Machine-learning estimates, not calculations

- film of tetragonal tungsten disilicide (001) on B2 TbMg(110): surrogate r2SCAN+rVV10 work of interfacial separation 3.08 J/m2